None of the values below was calculated or measured; each is a machine-learned estimate of what the named method would yield. Some random noise has been added.

For a layer of Rh(001) on a substrate of O-ended delafossite-type PdCoO2(0001) with 8.5e14 atoms/cm² of Cl sandwiched between them (remark: this method has passed no lab check, and failed one on pairs that react), the relaxed separation work (lower of the values for leaving the impurity on the film or on the substrate) expected from ML-estimated r2SCAN+rVV10 is about 0.4 J/m2.
Modelling Au(001) on rock salt-type MgO(001) with O at 10.1 atoms per nm² trapped beneath the film (remark: not checked against measurements) with ML-estimated r2SCAN, one finds that the relaxed work of separation (cost per unit area of detaching the film, with the impurity on the more favourable face) is 0.5 J/m².
Result for a layer of Cu(111) on a substrate of aluminium diboride-type MgB2(10-11) with 0.50 ML of H sandwiched between them (remark: this method has passed no lab check, and failed one on pairs that react), ML-estimated r2SCAN+rVV10 level, relaxed work of separation: 1.00 J/m².
The ML-estimated r2SCAN+rVV10 relaxed work of separation (impurity left on the energetically preferred surface) for a layer of CuAu(101) on a substrate of lithiophosphate-type Li3PO4(110) with a sheet density of 1.0e15 C atoms per cm² sandwiched between them (remark: this method failed a lab check: a work of adhesion's change between two substrates) is 0.45 J/m2.
For reference, the ML-estimated r2SCAN+rVV10 work of separation after relaxation for Ni(111)/BaF2(111) (fluorite structure) with 7.6e14 atoms/cm² of H between film and substrate (remark: this method failed a lab check: a work of adhesion's change between two substrates) is 0.6 J/m².
We report the ML-estimated r2SCAN relaxed work of separation (cost per unit area of detaching the film, with the impurity on the more favourable face) for the Pd(111)/ZrO2(101) (tetragonal zirconia structure) junction incorporating B at a coverage of 3/4 ML (remark: not checked against measurements) as 1.7 J/m².
We consider the Pb(001)/TiO2-ended cubic perovskite-type SrTiO3(001) interface with 7.4e14 atoms/cm² of S (remark: this method failed a lab check: a work of adhesion's change between two substrates), for which the ML-estimated r2SCAN+rVV10 relaxed work of separation is 0.5 J/m2.
Within the ML-estimated r2SCAN+rVV10 approximation, the relaxed film-substrate work of separation for the TiN(001)-on-Mo-ended Mo3Si(110) (A15 structure) interface carrying a sheet density of 8.9e14 F atoms per cm² (remark: this method has passed no lab check, and failed one on pairs that react) takes the value 1.4 J/m².
The short answer is that the ML-estimated r2SCAN+rVV10 film-substrate work of separation (including relaxation, with the impurity remaining on the surface where it is more stable) for Ru(0001) bonded to Zr-ended ZrB2(0001) (aluminium diboride structure) with 6.4 atoms of F per square nanometre in between (remark: this method has passed no lab check, and failed one on pairs that react) is 1.4 J/m2.
Our ML-estimated r2SCAN estimate of the relaxed work of separation for Au(111) deposited over 6.1 Cl atoms per square nanometre on BaSO4(100) (baryte structure) (remark: not checked against measurements) is 0.2 J/m².
For a system consisting of the Cu(111)/Zr-ended aluminium diboride-type ZrB2(0001) interface after the addition of Cl at 13.2 atoms per nm² (remark: this method has passed no lab check, and failed one on pairs that react), the ML-estimated r2SCAN+rVV10 relaxed interfacial work of separation is about 0.6 J/m2.
At the ML-estimated r2SCAN level, the relaxed interfacial work of separation for B-ended ZrB2(0001) (aluminium diboride structure) coated with La(111), with Cl at a coverage of 0.43 ML at the boundary (remark: not checked against measurements) is 3.1 J/m².
Density functional theory with ML-estimated r2SCAN+rVV10 puts the work of separation (relaxed separated slabs minus the joined interface, per unit area, with the impurity on its preferred side) for the Ag(001)/ZrO2(-111) (baddeleyite structure) interface after the addition of a sheet density of 9.0e14 C atoms per cm² (remark: this method failed a lab check: a work of adhesion's change between two substrates) at 0.5 J/m2.
The table lists the ML-estimated r2SCAN+rVV10 work of separation (relaxed, with the impurity staying on whichever surface gives the lower energy) for Bi(0001) on PtSi(111) (MnP structure) with 4.5 atoms/nm² of N trapped beneath the film (remark: this method has passed no lab check, and failed one on pairs that react) as 0.7 J/m2.
